{"compound": "Li2Y3ZrAl9Ag", "space_group": "Cmmm", "system": "Y migration by the vacancy mechanism, path: the easiest", "method": "ML-r²SCAN on a learned potential's paths", "E_mig [eV]": 2.01}